TlLuAs2Se6 (P21/c) was studied in ML-r2SCAN+rVV10, where its predicted least direct gap with spin-orbit coupling equals 1.35 eV.

Within ML-r2SCAN, tetragonal As5Ba2Pd6 (#139) is found to have a states at Fermi level of 0.476 per eV per atom.